melt-quenched amorphous silicon magnesium oxynitride (Mg/(Si+Mg) = 0.12, N/(N+O) = 0.11) by ML-r2SCAN (remark: a learned potential made the glass) -> energy of formation -2.7 eV atom⁻¹
melt-quenched amorphous Se0.69Si0.28As0.03 by ML-r2SCAN+D3 (remark: a learned potential made the glass) -> energy of formation -0.3 eV atom⁻¹
amorphous Si43Ta38Mg11Y8 oxide by ML-r2SCAN (remark: a learned potential made the glass) -> energy of formation -3.0 eV atom⁻¹
SiMgZrScOx glass (Si:Mg:Zr:Sc = 63:20:11:6) by ML-r2SCAN (remark: a learned potential made the glass) -> energy of formation -3.0 eV atom⁻¹